Surrogate-model predictions

Calculations on Cmcm HfGe2(021) on R-3m Ge4As2Te7(0001) with ML-r2SCAN+rVV10 (remark: this method failed a lab check: work of separation) yield a work of separation per unit area of 0.52 J m-2.
Calculations on I4/mmm ZrH2(112) on Pnma SrCaSn(100) with ML-r2SCAN+rVV10 (remark: this method failed a lab check: work of separation) yield a work of separation per unit area of 1.55 J m-2.
With ML-r2SCAN+rVV10, we obtain for a film of hexagonal HfB2(11-20) on monoclinic Ta2O5(100) (remark: this method failed a lab check: work of separation) a work of separation per unit area of 2.06 J m-2.
With ML-r2SCAN+rVV10, we obtain for a film of cubic K2Pt(111) on pyrite-type RuTe2(111) a work of separation per unit area of 1.1 J m-2.